ML-r²SCAN predicts that Ta5GeRh2 [P-4m2] has an energy of the lowest plasmon mode of 20.6 eV. ML-r²SCAN gives Sr2AgAl [Amm2] an energy of the lowest plasmon mode of 8.6 eV. ML-r²SCAN gives monoclinic Mg9YS3 [C2/m, no. 12] an energy of the lowest plasmon mode of 12.3 eV. ML-r²SCAN predicts that orthorhombic Sn3Ta2La3 [Cmcm, no. 63] has an energy of the lowest plasmon mode of 13.6 eV. ML-r²SCAN gives cubic RuMg2 [Fd-3m, no. 227] an energy of the lowest plasmon mode of 13.0 eV. ML-r²SCAN predicts that tetragonal In2MnCr2Mo [P4mm, no. 99] has an energy of the lowest plasmon mode of 13.7 eV. ML-r²SCAN predicts that tetragonal CuGe2 [I4/mcm, no. 140] has an energy of the lowest plasmon mode of 17.1 eV. ML-r²SCAN gives Nb5HgMn4 [P4/mmm] an energy of the lowest plasmon mode of 13.1 eV. ML-r²SCAN predicts that orthorhombic Al9Rh2Sr3 [Immm, no. 71] has an energy of the lowest plasmon mode of 13.4 eV. ML-r²SCAN predicts that Rh2Co3P [R-3m] has an energy of the lowest plasmon mode of 20.7 eV. ML-r²SCAN predicts that trigonal Ga6PdAlNa2 [P-3, no. 147] has an energy of the lowest plasmon mode of 12.9 eV. ML-r²SCAN predicts that trigonal AlZn2As2 [P-3m1, no. 164] has an energy of the lowest plasmon mode of 16.3 eV. ML-r²SCAN predicts that IrZn2Sb6 [P-31m] has an energy of the lowest plasmon mode of 15.8 eV. ML-r²SCAN gives rhombohedral Pt7La2BaB2 [R-3m, no. 166] an energy of the lowest plasmon mode of 12.3 eV. ML-r²SCAN gives trigonal PtTi2ScSe2 [P3m1, no. 156] an energy of the lowest plasmon mode of 17.9 eV. ML-r²SCAN gives cubic PdRhY2 [Fm-3m, no. 225] an energy of the lowest plasmon mode of 10.9 eV. ML-r²SCAN gives trigonal RhAu6Ba2 [P3, no. 143] an energy of the lowest plasmon mode of 9.5 eV. ML-r²SCAN gives Ba2Sr4Cu2Bi3Pd5 [R3m] an energy of the lowest plasmon mode of 9.7 eV. ML-r²SCAN predicts that orthorhombic AuCu3Y4 [Pmm2, no. 25] has an energy of the lowest plasmon mode of 12.4 eV. ML-r²SCAN gives monoclinic Mn9MoGe2 [Pm, no. 6] an energy of the lowest plasmon mode of 17.3 eV. ML-r²SCAN gives tetragonal Au4Zn2Mg8Se3 [P-4m2, no. 115] an energy of the lowest plasmon mode of 11.9 eV. ML-r²SCAN gives orthorhombic ordered HfGa1.5Al1.5 [Pmmm, no. 47] an energy of the lowest plasmon mode of 16.2 eV. ML-r²SCAN gives Pd4Pt5Bi [I4/mmm] an energy of the lowest plasmon mode of 23.7 eV. ML-r²SCAN predicts that tetragonal RuSmSiSb [P4/nmm, no. 129] has an energy of the lowest plasmon mode of 16.5 eV. ML-r²SCAN gives trigonal NiHfSb [P3m1, no. 156] an energy of the lowest plasmon mode of 17.2 eV. ML-r²SCAN gives cubic In9Zn2Sr3 [Fm-3m, no. 225] an energy of the lowest plasmon mode of 11.1 eV. ML-r²SCAN predicts that HfThMo2C4 [R-3m] has an energy of the lowest plasmon mode of 18.6 eV. ML-r²SCAN predicts that tetragonal Cu4PtY2Si3 [P-4m2, no. 115] has an energy of the lowest plasmon mode of 15.9 eV. ML-r²SCAN predicts that monoclinic Ga3Zn12MgLaBa3 [Cc, no. 9] has an energy of the lowest plasmon mode of 11.2 eV. ML-r²SCAN predicts that hexagonal In3Hf4 [P6/mmm, no. 191] has an energy of the lowest plasmon mode of 14.7 eV. ML-r²SCAN predicts that orthorhombic Cu2Mg5La [Immm, no. 71] has an energy of the lowest plasmon mode of 11.0 eV. ML-r²SCAN gives cubic CoSbMoAu3 [Fd-3m, no. 227] an energy of the lowest plasmon mode of 12.9 eV.